# Predictions of a model fitted to DFT for possibly hypothetical materials (not first-principles results)

[ML-r2SCAN] La5Sc5Ga4Ir4 in P63/mcm: αV/3 at room temperature = 12 ppm/K
[ML-r2SCAN] Th3SiPON in R3m: αV/3 at room temperature = 8 ppm/K
[ML-r2SCAN] Co3Al in Pm-3n: αV/3 at room temperature = 12 ppm/K
[ML-r²SCAN, quasi-harmonic to first order] CaCo6Pd5C5 in P4/mmm: αV/3 at room temperature (r2SCAN) = 9 ppm/K
[ML-r2SCAN] C13H10N2O6S in P-1: αV/3 at room temperature = 21 ppm/K
[ML-r²SCAN+rVV10, quasi-harmonic to first order] Sr3Gd6BiO10 in P2/m: αV/3 at room temperature (r2SCAN) = 10 ppm/K
[ML-r2SCAN] Zr3B4 in Immm: αV/3 at room temperature = 6 ppm/K
[ML-r2SCAN] thortveitite-type Cd2V2O7: αV/3 at room temperature = 3 ppm/K
[ML-r²SCAN, quasi-harmonic to first order] YCu2Ge2 in I4/mmm: αV/3 at room temperature (r2SCAN) = 14 ppm/K
[ML-r²SCAN, quasi-harmonic to first order] InCu2Rh in P2/m: αV/3 at room temperature (r2SCAN) = 14 ppm/K
[ML-r²SCAN, quasi-harmonic to first order] K14HfN14Cl8 in C2/m: αV/3 at room temperature (r2SCAN) = 30 ppm/K
[ML-r²SCAN, quasi-harmonic to first order] B2Zn2Si in P-3m1: αV/3 at room temperature (r2SCAN) = 13 ppm/K
[ML-r²SCAN, quasi-harmonic to first order] HoTaO4 in C2/c: αV/3 at room temperature (r2SCAN) = 8 ppm/K
[ML-r²SCAN, quasi-harmonic to first order] CsBaMn6SnGe3 in P4/nmm: αV/3 at room temperature (r2SCAN) = 17 ppm/K
[ML-r²SCAN, quasi-harmonic to first order] Si6Ge2Pd3Rh in Immm: αV/3 at room temperature (r2SCAN) = 9 ppm/K
[ML-r2SCAN] VAsO5 in C2: αV/3 at room temperature = 13 ppm/K
[ML-r2SCAN] Pb3BiNiNb3O13 in P31: αV/3 at room temperature = 8 ppm/K
[ML-r²SCAN, quasi-harmonic to first order] Al20Cu4Bi7P in Pbam: αV/3 at room temperature (r2SCAN) = 14 ppm/K
[ML-r2SCAN] YB4 in P4/mbm: αV/3 at room temperature = 5 ppm/K
[ML-r2SCAN] MnNi2Pt in P-1: αV/3 at room temperature = 11 ppm/K
[ML-r²SCAN, quasi-harmonic to first order] Ca2BaSi4 in Immm: αV/3 at room temperature (r2SCAN) = 14 ppm/K
[ML-r²SCAN, quasi-harmonic to first order] In2WSr5B2 in P4/mbm: αV/3 at room temperature (r2SCAN) = 16 ppm/K
[ML-r²SCAN, quasi-harmonic to first order] Ti3Ga2Te5 in P2/c: αV/3 at room temperature (r2SCAN) = 19 ppm/K
[ML-r²SCAN, quasi-harmonic to first order] La2V2N5 in C2/m: αV/3 at room temperature (r2SCAN) = 8 ppm/K